Machine-learned estimates follow: all values approximate what the named method would give, and none is a calculation or measurement. Some random noise has been added.

Here the pair binding energy (neutral charge states, negative if unbound) for a complex of one Cr atom in an interstitial position and Fe on the C sublattice at nearest-neighbour separation in diamond is given by ML-predicted HSE06 as 4.60 eV.
System: the Ce(111)/rock salt-type ZrC(001) interface after the addition of 1.4e15 atoms/cm² of Cl (remark: this method has passed no lab check, and failed one on pairs that react); functional: ML-predicted r2SCAN+rVV10; relaxed work of separation (cost per unit area of detaching the film, with the impurity on the more favourable face): 0.8 J/m².
For BaWO4(001) (scheelite structure) covered first with Cl impurities at 9.5e14 cm⁻² and then with Tl(0001) (remark: not checked against measurements), ML-predicted r2SCAN gives the film-substrate work of separation (including relaxation, with the impurity remaining on the surface where it is more stable) as 0.01 J/m².
In the case of the Re-on-Cu substitution and a single Na interstitial side by side in cuprite Cu2O (remark: all defects neutral), the pairwise binding energy from ML-predicted HSE06 is about 1.4 eV.
ML-predicted r2SCAN puts the relaxed separation work for a film of Tl(0001) on MnP-type PtSi(011) with H at a coverage of 1.09 ML at the interface (remark: not checked against measurements) at 0.14 J/m².
The impurity-modified work of separation obtained with ML-predicted r2SCAN for Cu(111) deposited over Si at a coverage of 0.77 ML on B-ended TaB2(0001) (aluminium diboride structure) (remark: not checked against measurements) is about 1.31 J/m2.
The short answer is that the ML-predicted HSE06 pair dissociation energy (energy needed to split the neutral pair into isolated neutral defects) for the Cr_Ge substitutional defect immediately neighbouring Se on the Si sublattice in SiGe (F-43m) is about 2.18 eV.
In ML-predicted HSE06, the pair binding energy (neutral charge states, negative if unbound) associated with Nb at a site normally held by Al and a vacant Al site in adjacent positions in the zinc-blende AlAs lattice is 1.7 eV.
The ML-predicted HSE06 value of the binding energy (energy released when two neutral defects form a neutral pair) for an interstitial Mn atom and the Be_Si substitutional defect side by side in silicon is about 2.3 eV.
What does ML-predicted r2SCAN give for the dopant segregation energy (best interface site relative to the semiconductor interior, negative if the interface is preferred) of one Pd atom in an interstitial position at an interface site in the amorphous La2O3/Ge(001) stack (remark: an idealized interface; a learned potential made the glass)? -0.9 eV.
ML-predicted r2SCAN+rVV10 predicts the relaxed work of separation for a layer of NiAl(110) on a substrate of B-ended aluminium diboride-type YB2(0001) with 3.2e14 atoms/cm² of O sandwiched between them (remark: this method has passed no lab check, and failed one on pairs that react) to be 3.4 J/m².
